Estimated by a model fitted to DFT

Calculations on cubic magnesium orthogermanate (110) covered by cubic ZrRh<sub>3</sub> (110) with surrogate r²SCAN+rVV10 (remark: this method failed a lab check: work of separation) yield a work of separation W<sub>sep</sub> of 2.68 J/m².
Calculations on hexagonal AlTi<sub>4</sub>N<sub>3</sub> (0001) covered by cubic aluminum (110) with surrogate r²SCAN+rVV10 yield a work of separation W<sub>sep</sub> of 3.86 J/m².
With surrogate r²SCAN+rVV10, we obtain for Fm-3m HgF2(100) on P4mm BaTiO3(100) a work of separation W<sub>sep</sub> of 1.63 J/m².
With surrogate r²SCAN+rVV10, we obtain for cubic LiZn (111) covered by cubic LuIr<sub>2</sub> (100) a work of separation W<sub>sep</sub> of 2.94 J/m².
With surrogate r²SCAN+rVV10, we obtain for hexagonal BaAgSb (11-20) covered by hexagonal tantalum diboride (10-11) (remark: this method failed a lab check: work of separation) a work of separation W<sub>sep</sub> of 1.4 J/m².
With surrogate r²SCAN+rVV10, we obtain for cubic calcium oxide (100) covered by tetragonal tin monoxide (001) a work of separation W<sub>sep</sub> of 0.31 J/m².
With surrogate r²SCAN+rVV10, we obtain for tetragonal lithium hydroxide (001) covered by cubic yttrium sesquicarbide (100) (remark: this method failed a lab check: work of separation) a work of separation W<sub>sep</sub> of 1.06 J/m².
With surrogate r²SCAN+rVV10, we obtain for hexagonal Ti<sub>2</sub>AlC (0001) covered by cubic LaZn (100) a work of separation W<sub>sep</sub> of 3.35 J/m².